- InAlAs (In fraction 0.4375)/In0.75Al0.0625Ga0.1875As heterojunction grown on GaAs(001): ML-HSE06+SOC (remark: this method failed a lab check) barrier height for holes going from In0.4375Al0.5625As to In0.75Al0.0625Ga0.1875As -0.38 eV
- ordered Y2Se0.75S2.25 in Fddd, orthorhombic: ML-r2SCAN+rVV10 shear modulus 31.9 GPa